Estimated by a model fitted to DFT

Pm-3m MgPd(110) on Fm-3m Al(110); ML-r2SCAN+rVV10; work of separation 2.27 J/m²
TaRu(101) (P4/mmm)/YSi2(103) (I41/amd) interface; ML-r2SCAN+rVV10; work of separation 3.41 J/m²
Co2AlSi2(11-20) (P-3m1)/MoSi2(101) (I4/mmm) interface; ML-r2SCAN+rVV10; work of separation 3.28 J/m²
Ni3Ge(110) (Pm-3m)/NiS(11-20) (R3m) interface; ML-r2SCAN+rVV10; work of separation 2.99 J/m²